ML estimates for known or invented materials (not first-principles results)

ML-HSE06 hybrid DFT predicts that AuF3 (C2/m) has a predicted band gap of 3.3 eV. ML-HSE06 hybrid DFT gives ordered Li0.5Rb0.5Br (P4/mmm) a predicted band gap of 5.3 eV. ML-HSE06 hybrid DFT predicts that Cr3Se4 (P63/m) has a predicted band gap of 0.0 eV. ML-DD-RSH-CAM with spin-orbit coupling predicts that ordered Hg0.4Cd0.6S (C2) has a predicted band gap of 1.8 eV. an ML model of an optimally tuned hybrid with spin-orbit coupling gives NiAl2HfO6 (R3) a predicted band gap of 6.2 eV. ML-HSE06 hybrid DFT predicts that BiWPaO6 (C2) has a predicted band gap of 1.1 eV. ML-HSE06 hybrid DFT predicts that YVSe4 (C2) has a predicted band gap of 1.2 eV. ML-HSE06 hybrid DFT gives Pt2Sn (Pnma) a predicted band gap of 0.0 eV. ML-HSE06 hybrid DFT predicts that K2(NO3)(N3) (Amm2) has a predicted band gap of 3.3 eV. ML-HSE06 hybrid DFT gives BiCrSb14Se24 (Cm) a predicted band gap of 0.8 eV. ML-HSE06 with spin-orbit coupling predicts that IrPTe (Pca21) has a predicted band gap of 1.4 eV. ML-HSE06 hybrid DFT predicts that BaSrCa2Zr4O12 (P-1) has a predicted band gap of 5.1 eV. ML-HSE06 hybrid DFT gives Th4Ge3N2 (C2/m) a predicted band gap of 0.0 eV. ML-HSE06 hybrid DFT predicts that Hf2Ru6C (Fm-3m) has a predicted band gap of 0.0 eV. ML-HSE06 hybrid DFT gives Na2MgSiS4 (Pmn21) a predicted band gap of 4.2 eV. ML-DD-r²SCANH with spin-orbit coupling gives ordered HgSe0.75S0.25 (Pmn21) a predicted band gap of 0.1 eV. ML-HSE06 hybrid DFT predicts that KMnSn3O8 (Cm) has a predicted band gap of 2.3 eV. ML-HSE06 hybrid DFT predicts that SrMgPtP (Pmmm) has a predicted band gap of 0.0 eV. ML-HSE06 hybrid DFT predicts that Ag2InYS4 (I-42m) has a predicted band gap of 2.1 eV. ML-HSE06 hybrid DFT predicts that Ra3In4O9 (R-3m) has a predicted band gap of 2.7 eV. ML-HSE06 hybrid DFT predicts that RbTlGeSe2S (C2/m) has a predicted band gap of 2.3 eV. ML-HSE06 hybrid DFT predicts that VSiSnPd2Rh2 (C2) has a predicted band gap of 0.0 eV. ML-HSE06 hybrid DFT predicts that K2InSnPt6 (P21/m) has a predicted band gap of 0.0 eV. an ML model of an optimally tuned hybrid with spin-orbit coupling gives AlGa2Bi3B6O18 (Aea2) a predicted band gap of 5.3 eV.